Approximate values from a learned model (not first-principles results)

Formula & Theory & Remark & Formation energy [eV/atom] \\
\hline
a-AlZrTiO$_x$ (Al:Zr:Ti = 73:24:3) & ML-r2SCAN+rVV10 & a learned potential made the glass & -3.34 \\
amorphous In90Sn6Ti4 oxide & ML-r2SCAN+rVV10 & a learned potential made the glass & -1.85 \\
amorphous Ba51Hf29W20 oxide & ML-r2SCAN+rVV10 & a learned potential made the glass & -3.19 \\
a-SiCN (atomic ratio Si:C:N = 94:3:3, density 2.292 g/cm³) & ML-r2SCAN+rVV10 & a learned potential made the glass & 0.24 \\
a-LaTeAlO$_x$ (La:Te:Al = 49:40:11) & ML-r2SCAN+rVV10 & a learned potential made the glass & -2.60 \\
amorphous hafnium magnesium oxide (Mg/(Hf+Mg) = 0.23) & ML-r2SCAN+rVV10 & a learned potential made the glass & -3.61 \\
amorphous Cr at 2.554 g/cm³ & ML-r2SCAN+rVV10 & a learned potential made the glass & 0.43 \\
a-SiLaZnO$_x$ (Si:La:Zn = 52:44:4) & ML-r2SCAN+rVV10 & a learned potential made the glass & -3.35 \\
amorphous Hf59Co41 oxynitride with 50% N & ML-r2SCAN+rVV10 & a learned potential made the glass & -2.11 \\
a-Ta–C–N–O (24 at.% Ta, 47 at.% C, 16 at.% N and 13 at.% O, density 2.413 g/cm³) & ML-r2SCAN+rVV10 & a learned potential made the glass & -0.68 \\
a-LaNbScO$_x$ (La:Nb:Sc = 51:43:6) & ML-r2SCAN+rVV10 & a learned potential made the glass & -3.42 \\
a-AlSiHfO$_x$ (Al:Si:Hf = 54:23:23) & ML-r2SCAN+rVV10 & a learned potential made the glass & -3.26 \\
a-GeTaPO$_x$ (Ge:Ta:P = 74:17:9) & ML-r2SCAN+rVV10 & a learned potential made the glass & -2.02 \\
a-SiCN (atomic ratio Si:C:N = 57:15:28, density 1.516 g/cm³) & ML-r2SCAN+rVV10 & a learned potential made the glass & -0.13 \\
a-Al-Hf-Zr-O-N (cation ratio Al:Hf:Zr = 56:22:22, N/(N+O) = 0.5) & ML-r2SCAN+rVV10 & a learned potential made the glass & -2.41 \\
amorphous As51Si10Se39 & ML-r2SCAN+rVV10 & a learned potential made the glass & -0.07 \\
a-SiAlScO$_x$ (Si:Al:Sc = 64:25:11) & ML-r2SCAN+rVV10 & a learned potential made the glass & -3.08 \\
amorphous aluminum phosphorus oxide (P/(Al+P) = 0.15) & ML-r2SCAN+rVV10 & a learned potential made the glass & -3.08 \\
a-Si-Al-Mg-B-O-N (cation ratio Si:Al:Mg:B = 61:15:13:11, N/(N+O) = 0.22) & ML-r2SCAN+rVV10 & a learned potential made the glass & -2.49 \\
a-SnNbAlZnO$_x$ (Sn:Nb:Al:Zn = 34:30:18:18) & ML-r2SCAN+rVV10 & a learned potential made the glass & -2.36 \\
a-Si-Al-O-N (cation ratio Si:Al = 87:13, N/(N+O) = 0.63) & ML-r2SCAN+rVV10 & a learned potential made the glass & -1.71 \\
a-TiNbZnO$_x$ (Ti:Nb:Zn = 50:27:23) & ML-r2SCAN+rVV10 & a learned potential made the glass & -2.89 \\
amorphous Si72Al19Ba9 oxynitride with 59% N & ML-r2SCAN+rVV10 & a learned potential made the glass & -1.88 \\
amorphous Si95Al5 oxynitride with 5% N & ML-r2SCAN+rVV10 & a learned potential made the glass & -2.85 \\
amorphous La46Fe36Al18 oxide & ML-r2SCAN+rVV10 & a learned potential made the glass & -3.15 \\
a-Zn–Sb–C–H (3 at.% Zn, 47 at.% Sb, 9 at.% C and 41 at.% H, density 2.418 g/cm³) & ML-r2SCAN+rVV10 & a learned potential made the glass & 0.19 \\
amorphous Si78La22 oxynitride with 73% N & ML-r2SCAN+rVV10 & a learned potential made the glass & -1.75 \\
a-Ca–O (94 at.% Ca and 6 at.% O, density 2.335 g/cm³) & ML-r2SCAN+rVV10 & a learned potential made the glass & -0.13 \\
Zr–Ge amorphous alloy (72 at.% Zr and 28 at.% Ge) & ML-DFT (r2SCAN) & a learned potential made the glass & -0.46 \\
a-Co–Ta–B (50 at.% Co, 7 at.% Ta and 43 at.% B) & ML-DFT (r2SCAN) & a learned potential made the glass & -0.10 \\
amorphous C64B32Lu4 at 2.836 g/cm³ & ML-r2SCAN+rVV10 & a learned potential made the glass & 0.41 \\
a-Ge–Te–S (6 at.% Ge, 26 at.% Te and 68 at.% S) & ML-r2SCAN+rVV10 & a learned potential made the glass & 0.07 \\